| formula | space group | system | method | remark | result |
|---|---|---|---|---|---|
| glassy Si0.5Al0.42Ti0.08O1.56N0.15 | - | - | ML-r2SCAN | a learned potential made the glass | formation energy -2.8 eV/atom |
| gold | Fm-3m | Hf at infinite dilution | ML-r2SCAN | - | heat of solution from its element -1.8 eV |